{"formula": "KTaOBr4", "sg": "C2", "xc": "ML-r2SCAN", "highest longitudinal phonon frequency at gamma [cm-1]": 797}
{"formula": "ZnSbF5", "sg": "Cc", "xc": "ML-r2SCAN", "highest longitudinal phonon frequency at gamma [cm-1]": 586}
{"formula": "orthorhombic Ba4Sr2Si15N24", "sg": "Pmn21", "xc": "ML-r2SCAN", "highest longitudinal phonon frequency at gamma [cm-1]": 1149}
{"formula": "tetragonal B2AsP", "sg": "P-4m2", "xc": "ML-r2SCAN", "highest longitudinal phonon frequency at gamma [cm-1]": 786}
{"formula": "orthorhombic YTa3O9", "sg": "Pnma", "xc": "ML-r2SCAN", "highest longitudinal phonon frequency at gamma [cm-1]": 880}
{"formula": "monoclinic PdSeO3", "sg": "C2/m", "xc": "ML-r2SCAN+rVV10", "highest longitudinal phonon frequency at gamma [cm-1]": 818}
{"formula": "triclinic C15H11CrNO3", "sg": "P-1", "xc": "ML-r2SCAN+rVV10", "highest longitudinal phonon frequency at gamma [cm-1]": 3219}
{"formula": "orthorhombic BaY2MgO5", "sg": "Immm", "xc": "ML-r2SCAN+U", "highest longitudinal phonon frequency at gamma [cm-1]": 774}
{"formula": "monoclinic BaTh(PO4)2", "sg": "C2/c", "xc": "ML-r2SCAN", "highest longitudinal phonon frequency at gamma [cm-1]": 1152}
{"formula": "PtTeO3", "sg": "C2/m", "xc": "ML-r2SCAN+rVV10", "highest longitudinal phonon frequency at gamma [cm-1]": 743}
{"formula": "orthorhombic PbYCuTe3", "sg": "Pnma", "xc": "ML-r2SCAN", "highest longitudinal phonon frequency at gamma [cm-1]": 182}
{"formula": "monoclinic Ag2MnSiO4", "sg": "Pc", "xc": "ML-r2SCAN", "highest longitudinal phonon frequency at gamma [cm-1]": 954}
{"formula": "Ga7AlP8", "sg": "F-43m", "xc": "ML-r2SCAN+rVV10", "highest longitudinal phonon frequency at gamma [cm-1]": 440}
{"formula": "monoclinic AuGeP", "sg": "C2", "xc": "ML-r2SCAN", "highest longitudinal phonon frequency at gamma [cm-1]": 403}
{"formula": "rhombohedral CaIn2SnO6", "sg": "R3", "xc": "ML-r2SCAN", "highest longitudinal phonon frequency at gamma [cm-1]": 640}
{"formula": "monoclinic ZnAu2F8", "sg": "P21/c", "xc": "ML-r2SCAN", "highest longitudinal phonon frequency at gamma [cm-1]": 647}
{"formula": "triclinic KSi3ScO8", "sg": "P-1", "xc": "ML-r2SCAN", "highest longitudinal phonon frequency at gamma [cm-1]": 1194}
{"formula": "triclinic Zn3Cd3In4Se2S10", "sg": "P-1", "xc": "ML-r2SCAN", "highest longitudinal phonon frequency at gamma [cm-1]": 347}
{"formula": "La3WO6(BO3)", "sg": "P63", "xc": "ML-r2SCAN", "highest longitudinal phonon frequency at gamma [cm-1]": 1335}
{"formula": "Al2In3I5O20", "sg": "I41/a", "xc": "ML-r2SCAN", "highest longitudinal phonon frequency at gamma [cm-1]": 860}
{"formula": "monoclinic GaCrS3", "sg": "C2/c", "xc": "ML-r2SCAN+U", "highest longitudinal phonon frequency at gamma [cm-1]": 415}
{"formula": "triclinic BaCoP2O7", "sg": "P-1", "xc": "ML-r2SCAN+U", "highest longitudinal phonon frequency at gamma [cm-1]": 1225}
{"formula": "hexagonal LiLuSe2", "sg": "P63/mmc", "xc": "ML-r2SCAN+rVV10", "highest longitudinal phonon frequency at gamma [cm-1]": 321}
{"formula": "NaZn2InTe4", "sg": "I-42m", "xc": "ML-r2SCAN+rVV10", "highest longitudinal phonon frequency at gamma [cm-1]": 214}
{"formula": "orthorhombic InO(NO3)", "sg": "Pcca", "xc": "ML-r2SCAN+rVV10", "highest longitudinal phonon frequency at gamma [cm-1]": 1611}
{"formula": "trigonal CaCd3H8O8", "sg": "P-3m1", "xc": "ML-r2SCAN+rVV10", "highest longitudinal phonon frequency at gamma [cm-1]": 3778}
{"formula": "monoclinic KLa2TaS6", "sg": "C2/m", "xc": "ML-r2SCAN", "highest longitudinal phonon frequency at gamma [cm-1]": 378}
{"formula": "orthorhombic VO(OF)", "sg": "Pnma", "xc": "ML-r2SCAN+U", "highest longitudinal phonon frequency at gamma [cm-1]": 1122}
{"formula": "rhombohedral ScRhF6", "sg": "R-3", "xc": "ML-r2SCAN", "highest longitudinal phonon frequency at gamma [cm-1]": 665}
{"formula": "LaOBr", "sg": "P4/nmm", "xc": "ML-r2SCAN+rVV10", "highest longitudinal phonon frequency at gamma [cm-1]": 519}
{"formula": "tetragonal Al3Cd4Ag3Hg2Se12", "sg": "I-42m", "xc": "ML-r2SCAN+rVV10", "highest longitudinal phonon frequency at gamma [cm-1]": 387}
{"formula": "Ba5Y2Hf2O6F12", "sg": "R3", "xc": "ML-r2SCAN", "highest longitudinal phonon frequency at gamma [cm-1]": 688}